Compound & Theory & Remark & Interfacial work of separation [J/m2] \\
\hline
bilayer TaOsSe$_{4}$ & ML-r2SCAN+rVV10 & this method failed a lab check & 0.356 \\
bilayer Hf$_{2}$PTe$_{2}$ & ML-r2SCAN+rVV10 & this method failed a lab check & 0.355 \\
bilayer SnNHO$_{3}$ & ML-r2SCAN+rVV10 & this method failed a lab check & 0.431 \\
bilayer Ni2AsTe2 & ML-r2SCAN+rVV10 & this method failed a lab check & 0.379 \\
bilayer 1T-Ta2CS2 & ML-r2SCAN+rVV10 & this method failed a lab check & 0.380 \\
bilayer AlGeAs & ML-r2SCAN+rVV10 & this method failed a lab check & 0.305 \\
bilayer Cu2Br(OH)3 & ML-r2SCAN+rVV10 & this method failed a lab check & 0.668 \\
bilayer PdTe & ML-r2SCAN+rVV10 & this method failed a lab check & 0.761 \\
bilayer BeAl$_{2}$Te$_{4}$ & ML-r2SCAN+rVV10 & this method failed a lab check & 0.265 \\
bilayer InSiSe$_{3}$ & ML-r2SCAN+rVV10 & this method failed a lab check & 0.251 \\
bilayer BiAsO$_{3}$ & ML-r2SCAN+rVV10 & this method failed a lab check & 0.372 \\
bilayer Sc$_{2}$Te$_{2}$Se & ML-r2SCAN+rVV10 & this method failed a lab check & 0.291 \\